About these data: all values are estimated by a machine-learned model of the named method and are neither calculated nor measured. Some random noise has been added.

The estimated r2SCAN+rVV10 functional places the relaxed film-substrate work of separation for the Co (0001)/Ti-terminated Ti5Si3 (0001) (Mn5Si3 structure) junction incorporating 4.2 atoms/nm² of nitrogen (remark: this method has passed no lab check, and failed one on pairs that react) at 2.77 J/m^2.
Result for Cr on Ti's site next to La on Ti's site in rutile TiO2 (P42/mnm), estimated HSE06 level, binding energy Eb for neutral defects (isolated defects minus complex): 1.4 eV.
The estimated r2SCAN+rVV10 data give the work of separation after relaxation for the interface between Cu (001) and TaB (111) (CrB structure) containing sulfur at an areal density of 11.7 nm^-2 (remark: this method has passed no lab check, and failed one on pairs that react) as about 1.57 J/m^2.
The total binding energy (fully separated minus clustered, neutral charge states throughout) for a cluster of one Zn and one P substituted next to a vacancy in diamond cubic Si, according to estimated HSE06, is 3.74 eV.
Using estimated r2SCAN, we find that the best-site segregation energy for the Pb (fcc)/SiGe (001) interface with an extra zirconium atom between lattice sites (remark: an idealized interface) is -1.6 eV.
Estimated r2SCAN separation energy per unit area (after relaxation, impurity kept on the side that minimizes the energy) for Bi (0001) bonded to SiO2 (110) (rutile structure) with 7.1e14 hydrogen atoms per square centimetre in between (remark: not checked against measurements): 0.2 J/m^2.
This section concerns the interface between In (101) and MgB2 (10-11) (aluminium diboride structure) containing 1.0e15 atoms/cm² of fluorine (remark: not checked against measurements), whose impurity-modified work of separation in estimated r2SCAN is 0.2 J/m^2.
For gallium substituting for Si at an interface site in the Nb3Ge/SiGe (110) stack (remark: an idealized interface), the bulk-to-interface segregation energy expected from estimated r2SCAN is about -0.44 eV.
The estimated r2SCAN dopant segregation energy (positive if the dopant prefers the semiconductor interior to every interface site) for a single tellurium atom replacing Ge at the TiSi2 (C54)/Ge (110) interface (remark: an idealized interface) is -2.3 eV.
Turning to the K (110)/Sc-terminated ScB2 (0001) (aluminium diboride structure) junction incorporating 11.7 atoms of zirconium per square nanometre (remark: this method has passed no lab check, and failed one on pairs that react), the estimated r2SCAN+rVV10 film-substrate work of separation (including relaxation, with the impurity remaining on the surface where it is more stable) amounts to about 0.9 J/m^2.
The predicted pair binding energy (neutral pair from neutral constituents, positive if bound) for the $\mathrm{Zr_{i}}$-$\mathrm{Bi_{Si}}$ complex in zinc-blende Si$_{0.5}$Ge$_{0.5}$ (an ordered alloy), using estimated HSE06, is -0.20 eV.
For the Zr_i defect at the junction of ZrH and Si (110) (remark: an idealized interface), the dopant segregation energy (best interface site relative to the semiconductor interior, negative if the interface is preferred) expected from estimated r2SCAN is -2.20 eV.
